{"formula": "C₂₀H₂₀Cl₂MoN₄O₂", "sg": "P-1", "xc": "ML-r2SCAN+rVV10", "Poisson ratio": 0.313}
{"formula": "K₃Pt₄Cd₄", "sg": "I-43m", "xc": "ML-r2SCAN", "Poisson ratio": 0.334}
{"formula": "Nd₂CoAgC", "sg": "P4/mmm", "xc": "ML-r2SCAN", "Poisson ratio": 0.292}
{"formula": "Y2In3Ge", "sg": "Cm", "xc": "ML-r2SCAN", "Poisson ratio": 0.328}
{"formula": "Sr₆Ca₆Zn₆Bi₁₃", "sg": "P4mm", "xc": "ML-r2SCAN+rVV10", "Poisson ratio": 0.263}
{"formula": "La₂TcPt₃Lu₄", "sg": "P-4m2", "xc": "ML-r2SCAN", "Poisson ratio": 0.363}
{"formula": "Er₂Ti₂O₇", "sg": "P2₁/c", "xc": "ML-r2SCAN", "Poisson ratio": 0.336}
{"formula": "KCrCo2O7", "sg": "P21/c", "xc": "ML-r2SCAN+U", "Poisson ratio": 0.252}
{"formula": "BaSr₇In₄O₁₂", "sg": "Fmmm", "xc": "ML-r2SCAN", "Poisson ratio": 0.272}
{"formula": "MnMo₂O₆", "sg": "C2/c", "xc": "ML-r2SCAN+U", "Poisson ratio": 0.305}
{"formula": "Sc₃IrZn₂", "sg": "Cmmm", "xc": "ML-r2SCAN", "Poisson ratio": 0.288}
{"formula": "HgNi₃TeBi", "sg": "P2₁/m", "xc": "ML-r2SCAN+rVV10", "Poisson ratio": 0.360}